Neural-network predictions for real and hypothetical materials (not simulated directly).

Zr2Tl2CuAs5 (space group Cmcm) by ML-DFT-r2SCAN => states at Fermi level with spin-orbit coupling 0.293 per eV per atom
Y₄InNi (space group C2/c, monoclinic) by ML-DFT-r2SCAN => states at the Fermi level 0.84 per eV per atom